AuPt in contact with a-HfO₂, with 4.5 O/nm² at the interface was studied in ML-DFT (r2SCAN) (remark: a learned potential made the glass; this method failed a lab check), where its metal gate effective work function equals 6.2 eV.

NiOs on amorphous ZrO2 was studied in ML-DFT (r2SCAN) (remark: a learned potential made the glass; this method failed a lab check), where its metal gate effective work function equals 4.5 eV.